These calculated values have been blurred a little, so none is exact

A defect pair of magnesium at the hafnium position and tungsten at the hafnium position in ordered Hf$_{0.5}$Zr$_{0.5}$O$_2$ (space group Pc) (an ordered alloy) was studied in approximate HSE06, where its binding energy for (Mg$_{\mathrm{Hf}}$–W$_{\mathrm{Hf}}$)$^{2-}$ from Mg$_{\mathrm{Hf}}^{2-}$ + W$_{\mathrm{Hf}}^{0}$ (positive = bound) equals 0.36 eV.

Within approximate HSE06, a defect pair of fluorine at the oxygen position and the gallium vacancy in beta-gallia (space group C2/m) (remark: v_Ga(+2) can rearrange into a lower defect; the host may rearrange around v_Ga(+2); v_Ga can rearrange into a lower defect) is found to have a binding energy for Fermi level at the host's own trapped hole's level (positive = bound) of -0.94 eV.

A defect pair of germanium at the indium position and silicon at the indium position in bixbyite indium sesquioxide was studied in approximate HSE06, where its binding energy for n-type limit, E$_F$ = E$_c$ (positive = bound) equals 0.09 eV.

A defect pair of tantalum at the hafnium position and zirconium at the hafnium position in monoclinic hafnium dioxide (space group P2$_1$/c) was studied in approximate HSE06, where its binding energy for n-type limit, E$_F$ = E$_c$ (positive = bound) equals -0.23 eV.

Within approximate HSE06, a defect pair of a silicon-on-carbon antisite defect and a native carbon interstitial in 4H-silicon carbide (space group P6$_3$mc) (remark: Si_C–C_i(+4) has rearranged away from the named sites; Si_C–C_i(+4) may not be converged) is found to have a binding energy for (Si$_{\mathrm{C}}$–C$_{\mathrm{i}}$)$^{4+}$ from Si$_{\mathrm{C}}^{+}$ + C$_{\mathrm{i}}^{2+}$ + h⁺ (positive = bound) of 5.82 eV.

Within approximate HSE06, a defect pair of gallium at the aluminum position and germanium at the aluminum position in corundum (aluminium oxide) (remark: some electrons of Ga_Al–Ge_Al(-3) may be the host's own; some electrons of Ga_Al(-2) may be the host's own) is found to have a binding energy for (Ga$_{\mathrm{Al}}$–Ge$_{\mathrm{Al}}$)$^{3-}$ from Ga$_{\mathrm{Al}}^{2-}$ + Ge$_{\mathrm{Al}}^{-}$ (positive = bound) of -0.3 eV.

A defect pair of substitutional gallium and substitutional phosphorus in diamond cubic silicon (space group Fd$\bar{3}$m) was studied in approximate HSE06, where its binding energy for neutral defects (positive = bound) equals 2.07 eV.

Within approximate HSE06, a defect pair of nitrogen at the oxygen position and sulfur at the oxygen position in quartz (silicon dioxide) (space group P3$_2$21) (remark: the host may rearrange around N_O–S_O(+3); N_O–S_O(+3) may not be converged; S_O(+2) may not be converged; the host may rearrange around S_O(+2)) is found to have a binding energy for (N$_{\mathrm{O}}$–S$_{\mathrm{O}}$)$^{3+}$ from N$_{\mathrm{O}}^{+}$ + S$_{\mathrm{O}}^{2+}$ (positive = bound) of 1.39 eV.